Q: What does ML-r2SCAN+rVV10 give for MgCl$_{2}$(0001) [P$\bar{3}$m1] on a Bi(0001) [R$\bar{3}$m] substrate?
A: The minimum atom–atom distance between film and substrate is 3.6 Å.

Q: What does ML-r2SCAN+SOC give for B22H16N2O2 (space group P-1)?
A: The r²SCAN bandgap including SOC is 3.7 eV.

Task: estimate the ML-r²SCAN result for the EuYAl$_{4}$Si$_{2}$(102) surface (space group P4/mmm, no. 123).
Answer: tensile surface stress τ averaged over in-plane directions 1.4 N/m

Task: estimate the ML-r2SCAN+U shifted to the HSE06 gap result for Sr$_{3}$TiMo$_{2}$O$_{9}$ (space group C2, no. 5).
Answer: direct-transition absorption coefficient α(589 nm) 23 per μm

Task: estimate the ML-r²SCAN result for Mg$_{5}$Mo$_{6}$Tl (space group Immm, no. 71).
Answer: density of states at the Fermi energy 0.55 per eV per atom

Q: What does ML-r²SCAN give for BaPd$_{4}$GeAs$_{2}$ (space group P4/mmm, no. 123)?
A: The Debye-averaged speed of sound is 2.1 km s⁻¹.

Q: What does ML-r²SCAN give for Sr$_{2}$Fe$_{4}$Co$_{13}$ (space group R3m, no. 160)?
A: The electrical resistivity times electron mean free path (ρ·λ) for transport along the best axis is 14 ×10⁻¹⁶ Ω m².

Q: What does ML-r2SCAN+U give for RaP$_{6}$O$_{11}$ (space group C2/m, no. 12)?
A: The magnetization M is 0.00 μB per atom.

Q: What does ML-r²SCAN give for MnCu$_{5}$ (space group Cmmm, no. 65)?
A: The imaginary dielectric function ε$_{2}$ (interband only) at 1.25 eV is 10.

Task: estimate the ML-r²SCAN result for YSc$_{3}$Ir$_{4}$ (space group P4/mmm, no. 123).
Answer: imaginary dielectric function ε$_{2}$ (interband only) at 5 eV 16

Q: What does ML-r2SCAN+SOC give for KTiTaO$_{5}$ (space group C2/c, no. 15)?
A: The spin-splitting energy ΔE (CB) is 0 meV.

Q: What does ML-HSE give for Au2GaSrO4 (space group I-4)?
A: The estimated smallest valence-to-conduction band separation at the same k-point is 0.8 eV.